In4Si3Bi2S9 (Cm, #8), temperature: 300 by ML-r2SCAN meta-GGA -> mean lattice thermal conductivity with one isotope of each element at 300 K by the Boltzmann equation in r2SCAN 0.60 W/(m K)
In2GaNO3 (R3m, #160), temperature: 300 by ML-r2SCAN meta-GGA -> mean lattice thermal conductivity with one isotope of each element at 300 K by the Boltzmann equation in r2SCAN 22.2 W/(m K)
CaSiP2 (I-42d, #122), temperature: 300 by ML-r2SCAN meta-GGA -> mean lattice thermal conductivity with one isotope of each element at 300 K by the Boltzmann equation in r2SCAN 2.15 W/(m K)
Ca9Ti2V4O23 (P422, #89), for T = 300 K by ML-r2SCAN meta-GGA -> isotopically pure lattice thermal conductivity 2.02 W/(m K)
Ag3ZnF8 (I422, #97), for T = 300 K by ML-r2SCAN meta-GGA -> isotopically pure lattice thermal conductivity 1.62 W/(m K)
LiBaInTe2 (R3m, #160) by ML-r²SCAN+rVV10 -> mean lattice thermal conductivity with one isotope of each element at 300 K by the Boltzmann equation in r2SCAN 1.47 W/(m K)
SnPTe3 (Pc, #7), for T = 300 K by ML-r2SCAN meta-GGA -> isotopically pure lattice thermal conductivity 0.41 W/(m K)
rubidium bichromate (Rb2Cr2O7) (C2/c, #15), for T = 300 K by ML-r2SCAN meta-GGA -> isotopically pure lattice thermal conductivity 0.59 W/(m K)